Surrogate-model predictions

When Zn substituting for Ga beside Mo substituting for Ga in β-Ga2O3 is calculated with ML-estimated HSE06 (remark: shallow levels aren't counted), the transition level above valence band (+1/0) is 2.48 eV.

When Be on Hf's site next to a vacancy of Hf in ferroelectric orthorhombic HfO2 is calculated with ML-HSE06 (remark: shallow levels aren't counted), the transition level above valence band (-2/-4) is 2.16 eV.

We ran ML-HSE06 on substitutional Ge on the C sublattice beside B at a C site in 4H-SiC [P63mc] (remark: shallow levels aren't counted) and found that its transition level above valence band (0/-1) is 1.21 eV.

We ran ML-predicted HSE06 on F at an interstitial site immediately neighbouring an interstitial K atom in diamond cubic Si [Fd-3m] (remark: shallow levels aren't counted) and found that its position of the +2/0 level above the VBM is 0.34 eV.

When the Hf_Al substitutional defect immediately neighbouring the Mn_Al substitutional defect in α-Al2O3 is calculated with surrogate HSE06 (remark: shallow levels aren't counted), the (-2/-3) level measured from the valence band maximum is 8 eV.

We ran ML-HSE06 on an extra Li atom between lattice sites and the Nb-on-Zr substitution side by side in monoclinic ZrO2 [P21/c] (remark: shallow levels aren't counted) and found that its thermodynamic charge transition level (+2/+1) from the valence band is 3.57 eV.

We ran ML-predicted HSE06 on C on N's site next to C on Si's site in β-Si3N4 (remark: shallow levels aren't counted) and found that its ε(+2/+1) above the valence band maximum is 0.46 eV.

We ran ML-predicted HSE06 on the nearest-neighbour configuration of a vacancy on the In sublattice and a single Ca atom replacing In in bixbyite In2O3 [Ia-3] (remark: shallow levels aren't counted) and found that its location of ε(+1/0) above the valence band edge is 0.98 eV.

We ran surrogate HSE06 on the Se_S-Sn_Mo complex in 2H-MoS2 (remark: shallow levels aren't counted) and found that its ε(0/-1) above the valence band maximum is 0.2 eV.

When a single Cd atom replacing Zr next to the S-on-O substitution in Hf0.5Zr0.5O2 in hafnia's polar orthorhombic form, with Hf and Zr in alternate (001) planes is calculated with ML-predicted HSE06 (remark: shallow levels aren't counted), the +6/+4 level relative to the VBM is 0.63 eV.

We ran estimated HSE06 on the As_Te-Li_Cd pair in zinc-blende CdTe (remark: shallow levels aren't counted) and found that its -1/-2 charge-state transition energy above the VBM is 0.67 eV.

We ran ML-predicted HSE06 on the Ca_In-Zn_In complex in zinc-blende InP [F-43m] (remark: shallow levels aren't counted) and found that its transition level above valence band (-1/-2) is 0.31 eV.

We ran ML-HSE06 on a single Y atom replacing Zn immediately neighbouring Ga occupying one Zn site in zinc-blende ZnSe [F-43m] (remark: shallow levels aren't counted) and found that its transition level above valence band (+2/0) is 2.06 eV.

When the As_Ga-V_Ga pair in zinc-blende GaAs [F-43m] is calculated with ML-predicted HSE06 (remark: shallow levels aren't counted), the thermodynamic +1/0 level above the valence band is 0.09 eV.

We ran surrogate HSE06 on the first-neighbour pair formed by Te on the Ge sublattice and substitutional Au on the Ge site in diamond-cubic Ge [Fd-3m] (remark: shallow levels aren't counted) and found that its energy of the +1/0 transition above the valence band top is 0.22 eV.

We ran ML-HSE06 on Li occupying one Y site directly beside a single La atom replacing Y in cubic Y2O3 [Ia-3] (remark: shallow levels aren't counted) and found that its +1/0 charge-state transition energy above the VBM is 0.79 eV.

We ran estimated HSE06 on a nearest-neighbor pair of an oxygen interstitial and titanium at an aluminum site in wurtzite AlN (remark: shallow levels aren't counted) and found that its +1/-1 charge-state transition energy above the VBM is 2.35 eV.

We ran surrogate HSE06 on Cl on O's site next to N on O's site in hafnon (HfSiO4) (remark: shallow levels aren't counted) and found that its +3/+2 level, VBM-referenced is 0.65 eV.

We ran surrogate HSE06 on the 1NN complex of Sc at a site normally held by Si with O at a site normally held by Si in alpha-quartz SiO2 (remark: shallow levels aren't counted) and found that its thermodynamic charge transition level (-1/-2) from the valence band is 5.64 eV.

When a vacancy on the O sublattice adjacent to one As atom in place of a host O atom in Si2N2O [Cmc21] is calculated with surrogate HSE06 (remark: shallow levels aren't counted), the transition level for +1/0 relative to the VBM is 1.52 eV.

We ran ML-estimated HSE06 on Mn replacing a Ga atom next to Zn replacing a Ga atom in wurtzite GaN [P63mc] (remark: shallow levels aren't counted) and found that its 0/-1 ionization level above the VBM is 1.33 eV.

When the Be_i defect paired with one Be atom in an interstitial position at nearest-neighbour distance in zincite (ZnO) is calculated with ML-estimated HSE06 (remark: shallow levels aren't counted), the +4/+2 thermodynamic level (from VBM) is 2.01 eV.

We ran ML-HSE06 on a complex of one Cl atom in place of a host C atom and the Sb_C substitutional defect at nearest-neighbour separation in diamond (remark: shallow levels aren't counted) and found that its transition level above valence band (-1/-2) is 5.23 eV.

We ran ML-predicted HSE06 on a vacancy of P next to a vacancy of P in zinc-blende GaP [F-43m] (remark: shallow levels aren't counted) and found that its (0/-2) level measured from the valence band maximum is 1.38 eV.